Surrogate-model predictions

At the surrogate r2SCAN+rVV10 level, Gd2BiO2(001) grown on MoSe2(0001) (remark: this method failed a lab check: work of separation) shows a separation work of 1.82 J/m^2.
At the surrogate r2SCAN+rVV10 level, TiW(110) [bcc (110)] grown on ZrGeTe4(010) (remark: this method failed a lab check: work of separation) shows a separation work of 2.06 J/m^2.
At the surrogate r2SCAN+rVV10 level, SrSi6N8(100) grown on CdAs2O6(10-10) shows a separation work of 3.07 J/m^2.
According to surrogate r2SCAN+rVV10, P-3m1 Sc2C(0001) on R-3m PtCoO2(0001) has a separation work of 6.5 J/m^2.
At the surrogate r2SCAN+rVV10 level, ZrRu(100) grown on TbVO4(110) (remark: this method failed a lab check: work of separation) shows a separation work of 2.46 J/m^2.
At the surrogate r2SCAN+rVV10 level, ScGe(001) grown on TiAl(110) shows a separation work of 2.39 J/m^2.
According to surrogate r2SCAN+rVV10, C2/m BiSe2(100) on F-43m ZnTe(100) has a separation work of 0.66 J/m^2.
According to surrogate r2SCAN+rVV10, Fm-3m CaS(100) on P42/mnm MgF2(100) has a separation work of 0.41 J/m^2.
According to surrogate r2SCAN+rVV10, Ca2PI(10-14) grown on InGaP2(100) [zincblende (110)] has a separation work of 0.6 J/m^2.
According to surrogate r2SCAN+rVV10, Pm-3m SrMg(110) on Pmn21 Te2SO7(010) (remark: this method failed a lab check: work of separation) has a separation work of 1.27 J/m^2.
According to surrogate r2SCAN+rVV10, NbPd3(112) grown on Ag(111) has a separation work of 3.07 J/m^2.
According to surrogate r2SCAN+rVV10, Ru(0001) deposited on scheelite-structured BaWO4(101) (remark: this method failed a lab check: a work of adhesion's change between two substrates) has an ideal work of separation (W_sep) of 0.73 J/m^2.